Estimates, from a fitted model

For each compound: ML-estimated Debye temperature θ_D [K]; ML-estimated heat conductivity [W m⁻¹ K⁻¹]
InC<sub>8</sub>Se<sub>8</sub>N is 150, 1.70
Li<sub>0.3</sub>Nb<sub>0.3</sub>S<sub>2</sub>Ta<sub>0.7</sub> is 280, 2.56
As<sub>2</sub>Ni<sub>2</sub>Yb is 260, 17.4
PtPdSb is 200, 11.3
CuLuGe is 330, 9.2
In<sub>0.7</sub>Ga<sub>0.3</sub>Bi is 140, 1.55
As<sub>2</sub>Os<sub>2</sub>Sr is 230, 11.2
GaCuBa (P6<sub>3</sub>/mmc, #194) is 190, 11.1
Ru<sub>0.33</sub>Cr<sub>0.67</sub> is 460, 15.9
Lu0.94Sc0.06MnSi is 340, 3.56
ScFe4Si4Ge2 is 580, 4.12
Ni0.8Zn0.2 is 420, 65
MoGd<sub>3</sub>O<sub>7</sub> (P2<sub>1</sub>2<sub>1</sub>2<sub>1</sub>, #19) is 400, 1.49
HgAg<sub>2</sub>Cl<sub>4</sub> is 110, 0.374
Ba2NbO6 is 290, 1.39
Nb<sub>2</sub>Ga is 390, 15.8
ZrInCo is 330, 5.8
RbP is 190, 1.19
Si3Pd5 is 300, 20.5
P63mc Ru6.44Fe0.56B3 is 460, 11.0
Pd<sub>0.05</sub>Pt<sub>0.95</sub> is 240, 64
AlNb<sub>2</sub>O is 380, 13.1
YBPd2 is 280, 17.4
CrSbS is 290, 3.69